| Formula | Space group | Case | Method | Remark | Result |
|---|---|---|---|---|---|
| trirutile ZnSb<sub>2</sub>O<sub>6</sub> | - | Li<sub>Zn</sub> defect, under the most favorable growth conditions for the defect | ML-r2SCAN with HSE06 band edges | further charges may be stable | formation energy (E<sub>F</sub> = E<sub>g</sub>/2) 1.37 eV |
| Cu(001) coating on Ca-terminated CaTiO<sub>3</sub>(010) | - | - | ML-r2SCAN+rVV10 with HSE06 band edges | - | n-SBH 0.96 eV |
| FeLi<sub>2</sub>F<sub>4</sub> | P2<sub>1</sub>/c, #14 | - | ML-r2SCAN+U | without LO-TO splitting | top zone-centre optical mode 535 cm^-1 |
| Al<sub>9</sub>Ir<sub>3</sub>Y<sub>2</sub> | C2/c, #15 | - | ML-DFT-r2SCAN | - | predicted E<sub>gap</sub> 0.00 eV |